Approximate values from a learned model:

When tetragonal Cu2RhNaO4 in I-4m2, tetragonal is calculated with ML-r²SCAN+U, the predicted band gap is 0.44 eV.

We ran ML-r²SCAN on tetragonal Ca2MgO4 in I41/amd, tetragonal and found that its predicted band gap is 3.06 eV.